hexagonal ScSe3Ge2 [P6/mmm] | ML-r2SCAN | interband ε2 at 1.25 eV: 5.1